# Predictions of a model fitted to DFT for real and hypothetical materials

ML-HSE06 run on PoTe3O12(0001) slab in R-3, from the bulk band edges finished: ionization potential = 9.38 eV
ML-HSE06 run on C2H5KN3O3AsS2(001) slab in P-1, from the bulk band edges finished: ionization potential = 6.66 eV
ML-HSE06 run on SnGe3O8 in Cmmm, (010) surface, from the bulk band edges finished: ionization potential = 9.11 eV
ML-HSE06 run on Li25Tl2Sb3O45(10-1) slab in P-1, from the bulk band edges finished: ionization potential = 6.16 eV
ML-r²SCAN run on RbTcSOF4 in P-1, (10-2) surface, from the bulk band edges finished: ionization potential = 6.52 eV
ML-HSE06 run on Ca2LaTaO6 in P21/c, (010) surface, from the bulk band edges finished: ionization potential = 6.81 eV
ML-r²SCAN run on BaSrYSbO6(010) slab in P222, from the bulk band edges finished: ionization potential = 5.93 eV
ML-r2SCAN+rVV10 run on Al2CS in P-3m1, (10-10) surface, from the bulk band edges finished: ionization potential = 5.54 eV